Estimates, from a fitted model

# ML-estimated band-gap energy [eV]; ML-estimated formation enthalpy [eV/at.]
InP0.79Sb0.21 is 0.9 -0.29
CuI0.75Cl2.25 is 1.6 -0.53
SrGa2SiS6 is 3.6 -1.3
K2Mg(AgS2)2 is 2.2 -0.9
Ba2Si0.05Ge0.95Se2S2 is 2.7 -1.7
Na2Cd0.92Co0.08SnS4 is 2.4 -0.9
CsCa0.98Tm0.02Br1.7I1.3 is 5.7 -2.1
BeAg2Sn0.09Si0.91Se4 is 2.6 -0.47